ML-DFT (r2SCAN) predicts that ZrTi3AgPt (space group P4mm) has an ωp of 3.49 eV. ML-HSE06 + SOC gives an InₓAl₁₋ₓAs (x = 0.625)/In₀.₅Al₀.₅As₀.₈₇₅Sb₀.₁₂₅ heterostructure, coherently strained to (001)-oriented InAs (remark: this method failed a lab check) a valence band lineup (In₀.₆₂₅Al₀.₃₇₅As measured from In₀.₅Al₀.₅As₀.₈₇₅Sb₀.₁₂₅) of -0.07 eV. an ML model of a learned potential gives amorphous Ge57C43 oxide a specific mass of 3.02 g/cc. ML-DFT (r2SCAN) predicts that GaZn₂Au₂Y (space group P3̄m1, trigonal) has a formation enthalpy of -0.50 eV atom⁻¹. ML-r2SCAN with HSE06's shift gives non-crystalline diphosphorus pentoxide (remark: a learned potential made the glass; this method failed a lab check) an estimated Tauc bandgap Eg of 7.15 eV. ML-r2SCAN+rVV10 gives Au(001) on HfSi(210) (FeB type) (remark: this method failed a lab check) a work of separation of 2.82 J m⁻². ML-r2SCAN+U gives PtTi₅Cd₃O₁₅ (space group P2₁, monoclinic) a G of 63 GPa. ML-DFT (r2SCAN) gives a-ZrO₂ with a MoPb overlayer, interfacial oxygen 7 nm⁻² (remark: a learned potential made the glass; this method failed a lab check) an effective work function of the metal on the dielectric of 4.62 eV. ML-r2SCAN+rVV10 predicts that IrLa₄PTe₂ (space group P2/m, monoclinic) has a formation enthalpy of -1.56 eV atom⁻¹. an ML model of a dielectric-dependent hybrid + SOC gives a BiYO₃/CaSnO₃ heterostructure, coherently strained to (001)-oriented Sr₀.₅Pb₀.₅ZrO₃ (remark: this method failed a lab check) a valence band lineup (BiYO₃ measured from CaSnO₃) of 1.62 eV. ML-r2SCAN+rVV10, quasi-harmonic to first order gives Sc₃SiSe₂ (space group Cm, monoclinic) an average linear CTE at 300 K (r2SCAN) of 11.0 ppm/°C. ML-r2SCAN+rVV10 with HSE06 band edges gives cubic LaRh₂(110)/antifluorite Na₂Te(111), fit 2 (remark: this method failed a lab check) an n-SBH of 0.38 eV. ML-r2SCAN+rVV10 gives monoclinic Ba₂ZnO₃(001)/cubic CaSe(100) (remark: this method failed a lab check) a work of separation of 0.82 J m⁻². an ML model of the study of a defect (r2SCAN+rVV10, against HSE06's band edges) gives substitutional chlorine on the selenium site in Bi₂Se₃ (space group Pnma, orthorhombic) (remark: further charges may be stable) a defect formation energy at mid-gap under the most favorable growth conditions of -0.17 eV. ML-hybrid DFT (HSE06) gives MgZnTe₂Mo₄O₁₈ (space group P2₁, monoclinic) an estimated E_gap of 3.99 eV. ML-DD-RSH-CAM predicts that an arsenic-site vacancy in Sn₂BeZnAs₄ (space group I4̄, tetragonal) (remark: further charges may be stable) has a (+/0) charge transition level above the VBM of 0.26 eV. ML-r2SCAN+rVV10 predicts that the (001) face of Cs₂OSeS (space group Cc, monoclinic) has an E_surf of 0.25 J m⁻². ML-r2SCAN with HSE06's shift predicts that amorphous Al74Si17Ca9 oxide (remark: a learned potential made the glass; this method failed a lab check) has an estimated Tauc bandgap Eg of 5.84 eV. ML-hybrid DFT (HSE06) predicts that non-crystalline Al–La–Si–O (19.6 at.% Al, 16.1 at.% La, 3.5 at.% Si and 60.7 at.% O) (remark: a learned potential made the glass) has an estimated electronic gap counting tail states of 5.30 eV. ML-DFT (r2SCAN) gives the (0001) face of NpPa₃K₄N₈ (space group R3̄m, rhombohedral) an IP of 1.21 eV. ML-hybrid DFT (HSE06) gives GaCoNa₂O₄ (space group Pc, monoclinic) an estimated E_gap of 3.25 eV. ML-DFT (r2SCAN) gives Sn₃PbAg₃Cu₃Si₆P₁₂ (space group R3m, rhombohedral) a bulk modulus B of 76 GPa. ML-r2SCAN+rVV10 with HSE06 band edges gives Nb(110) on Sr-terminated SrSnO₃(010) (orthorhombic perovskite type) an n-SBH of -0.23 eV. ML-r2SCAN+D3 gives non-crystalline GaGeSiSeS (atomic ratio Ga:Ge:Si:Se:S = 5:41:5:39:10) (remark: a learned potential made the glass) an estimated E_gap (excl. tail states) of 1.54 eV.